## amorphous S69Zn18Si13 oxide
ML-r²SCAN+rVV10 results
remark: a learned potential made the glass
mean coordination of the cations: 4.1

## Ba2MnAl4Cu2Au (space group Cm)
ML-r²SCAN results
states at Fermi level: 0.43 per eV per atom

## GaSiS (space group R-3m)
ML-r²SCAN+rVV10 results
highest phonon frequency: 469 cm-1

## Sb5Zr (space group P-62m)
ML-r²SCAN results
width of hyperbolic range: 0.00 eV

## BiPd3As (space group Immm)
ML-r²SCAN results
colour CIELAB (L*): 81

## BaCaCoF6 (space group P-31c)
ML-r²SCAN+U shifted to the HSE06 gap results
predicted onset above band gap: 2.23 eV

## C3H8CdNO7La (space group P21)
ML-r²SCAN+rVV10 results
distance to the next conduction band: 0.1 eV

## XeNO3Cl (space group P21/c)
ML-DD-r²SCANH with spin-orbit coupling results
excess of the least direct gap over the band gap by DD-r2SCANH: 0.03 eV

## GaMg4Ba2Ge3 (space group P-4m2)
ML-r²SCAN results
reflectance (dip in reflectance): 35 %

## PrCoC6N6 (space group P63/mmc)
ML-r²SCAN results
vibrational free energy (100 K): 106 meV/atom

## TiO2(112) (I41/amd) with a monoclinic Bi2In4S9(001) overlayer
ML-r²SCAN+rVV10 results
shortest distance across: 2.3 Å

## PtYGe2 (space group Cmcm)
ML-r²SCAN results
mean sound speed: 2.1 km/s